These calculated values have been blurred a little, so none is exact.

In the approximate DFT (r2SCAN) description of Sn in place of Ge or Si at the interface of Si0.75Ge0.25 on Si(110) (1.19×10¹⁴ per cm²) (remark: the alloy is an ordered stand-in), the site energy when replacing silicon in the interior of Si$_{0.75}$Ge$_{0.25}$, with the main interface site taken as zero is 0.01 eV.
Density functional theory with approximate DFT (r2SCAN) puts the segregation energy from bulk In$_{0.5}$Al$_{0.5}$As for sulfur sitting on arsenic or phosphorus sites where the In$_{0.5}$Al$_{0.5}$As layer meets the underlying InP(001) (0.72 × 10¹⁴ atoms per square centimeter) at -0.06 eV.
Going by approximate DFT (r2SCAN), the ΔE$_{m}$ ([0 0 1] direction) for Ti hopping between interstitial positions in tetragonal hafnium orthosilicate (I4$_{1}$/amd, no. 141, zircon-type, charge state +4) (remark: r2SCAN's barrier changed by +0.55 eV from the smaller supercell to the larger, so it may not be converged in the cell's size) should be 1.38 eV.
For a pair made of C at the O position and Be at the Ga position (CO–BeGa) in monoclinic gallium(III) oxide, the approximate hybrid DFT (HSE06) complex binding energy (neutral defects, > 0 is attractive) is 1.05 eV.
Property: ΔE$_{v}$ (TiNBr relative to SnS$_{2}$); system: a bilayer with SnS$_{2}$ on top of TiNBr (remark: this method failed a lab check: barrier for holes); approximate r²SCAN+rVV10 with HSE06 band edges value: 0.40 eV.
The approximate DFT (r2SCAN) number for the ΔE$_{m}$ ([1 0 0] direction) of C hopping between interstitial positions in monoclinic HZO (Pc, no. 7, ordered ferroelectric, charge state -2) is about 1.75 eV.
Entry for Mg(0001) on B-ended MgB2(0001) (aluminium diboride structure): approximate r²SCAN+rVV10 W$_{sep}$ = about 4.39 J/m2.
In the case of a pair made of a vacancy on the O sublattice and F at the O position (VO–FO) in α-quartz germania, the complex binding energy (neutral defects, > 0 is attractive) from approximate hybrid DFT (HSE06) is about 0.6 eV.
